Surrogate-model predictions

* monoclinic HfO2 (P21/c), substitutional Al on the Hf sublattice paired with interstitial Ni: estimated HSE06 (remark: shallow levels aren't counted) transition level for +1/0 relative to the VBM 2.56 eV